Estimated by a model fitted to DFT

ML-estimated r2SCAN+rVV10 predicts that a Fm-3m Al (111)/P-4m2 AlInAs2 (001) [zincblende (100)] stack (remark: this method failed a lab check: work of separation) has a W_sep of 0.94 J/m2. ML-estimated r2SCAN+rVV10 predicts that a Pm-3n Nb3Sn (100)/Fddd Sc2S3 (001) stack (remark: this method failed a lab check: work of separation) has a W_sep of 1.87 J/m2. ML-estimated r2SCAN+rVV10 predicts that a Fm-3m CoSi2 (111)/Pm-3m RuAl (111) stack has a W_sep of 5.01 J/m2. ML-estimated r2SCAN+rVV10 predicts that a Fm-3m Rh (110)/P4/nmm BiOF (001) stack (remark: this method failed a lab check: work of separation) has a W_sep of 1.01 J/m2. ML-estimated r2SCAN+rVV10 gives I4/mmm Y2BiO2(001) on Pm-3m ThTe(100) a W_sep of 3.52 J/m2. ML-estimated r2SCAN+rVV10 predicts that a Cmcm YSi (010)/Fd-3m LiGa (110) stack has a W_sep of 1.56 J/m2. ML-estimated r2SCAN+rVV10 predicts that a P4/mmm TaRu (101)/P63/mmc Nb2AlC (10-10) stack has a W_sep of 3.61 J/m2. ML-estimated r2SCAN+rVV10 predicts that a Fm-3m ThGe (100)/Pm-3m TbMg (100) stack has a W_sep of 2.08 J/m2. ML-estimated r2SCAN+rVV10 gives an I-42m Cu2CdSnTe4 (001)/F-43m CdSe (100) stack a W_sep of 0.99 J/m2. ML-estimated r2SCAN+rVV10 gives a Pm-3m BaMoO3 (100)/I41/amd YSi2 (001) stack a W_sep of 2.37 J/m2. ML-estimated r2SCAN+rVV10 predicts that a P21/c MoO2 (100)/I-42d CuGaSe2 (103) stack (remark: this method failed a lab check: work of separation) has a W_sep of 0.98 J/m2. ML-estimated r2SCAN+rVV10 predicts that P63/mmc Hf(0001) on Fddd RuGa2(010) (remark: this method failed a lab check: work of separation) has a W_sep of 3.86 J/m2. ML-estimated r2SCAN+rVV10 gives a Pbca ZnAs (010)/Cmc21 BaZnF4 (110) stack a W_sep of 0.57 J/m2. ML-estimated r2SCAN+rVV10 predicts that Li (110) deposited on C (0001) (graphite structure) (remark: this method failed its lab check) has a W_sep of 0.75 J/m2. ML-estimated r2SCAN+rVV10 predicts that a P63/mmc NbSe2 (0001)/P63/mmc WS2 (0001) stack (remark: this method failed a lab check: work of separation) has a W_sep of 0.33 J/m2. ML-estimated r2SCAN+rVV10 predicts that a Fm-3m Cu (110)/P63/mmc PdTe (10-10) stack has a W_sep of 1.83 J/m2. ML-estimated r2SCAN+rVV10 gives a Pm-3m CsAu (110)/F-43m InP (110) stack a W_sep of 0.64 J/m2. ML-estimated r2SCAN+rVV10 predicts that a Pnma SrNbO3 (010)/I4/mmm TiGa3 (001) stack has a W_sep of 2.33 J/m2. ML-estimated r2SCAN+rVV10 gives La (111) deposited on Si-terminated Ti3SiC2 (0001) (312 MAX structure) (remark: this method has passed no lab check, and failed one on pairs that react) a W_sep of 3.31 J/m2. ML-estimated r2SCAN+rVV10 gives a P6/mmm YCu5 (10-10)/P4/nmm LaOCl (001) stack (remark: this method failed a lab check: work of separation) a W_sep of 0.64 J/m2. ML-estimated r2SCAN+rVV10 gives a Fm-3m LaBi (100)/Pm-3n W (100) stack a W_sep of 2.36 J/m2. ML-estimated r2SCAN+rVV10 predicts that a Pm-3m YbPd (110)/P3121 BeF2 (10-10) stack (remark: this method failed a lab check: work of separation) has a W_sep of 1.18 J/m2. ML-estimated r2SCAN+rVV10 gives R-3c Zr3O(11-23) on P213 CoSi(100) a W_sep of 4.14 J/m2. ML-estimated r2SCAN+rVV10 gives Pb(111) on PbF2(111) (fluorite structure) (remark: this method failed a lab check: a work of adhesion's change between two substrates) a W_sep of 0.41 J/m2. ML-estimated r2SCAN+rVV10 gives a Fd-3m LiZn (100)/P63/mmc Sr (0001) stack a W_sep of 1.06 J/m2. ML-estimated r2SCAN+rVV10 gives R-3m PdCoO2(01-12) on P6/mmm AlB2(10-11) a W_sep of 2.34 J/m2. ML-estimated r2SCAN+rVV10 predicts that an Immm V3B4 (001)/P42/nmc HgI2 (001) stack (remark: this method failed a lab check: work of separation) has a W_sep of 1.54 J/m2. ML-estimated r2SCAN+rVV10 gives a Fm-3m Co2MnSi (110)/Pm-3m LaMg (110) stack a W_sep of 2.89 J/m2. ML-estimated r2SCAN+rVV10 predicts that a Pbcn V2C (010)/Pm-3m TbHg (111) stack has a W_sep of 3.36 J/m2. ML-estimated r2SCAN+rVV10 predicts that a R-3m Sb (0001)/Fd-3m Si (110) stack (remark: this method failed a lab check: work of separation) has a W_sep of 0.91 J/m2. ML-estimated r2SCAN+rVV10 gives a P4/mmm MnPt (101)/P63/mmc Ru (10-11) stack a W_sep of 4.55 J/m2. ML-estimated r2SCAN+rVV10 predicts that P-3m1 Sc2C(0001) on Fd-3m CoCr2O4(111) (remark: this method failed a lab check: work of separation) has a W_sep of 3.23 J/m2.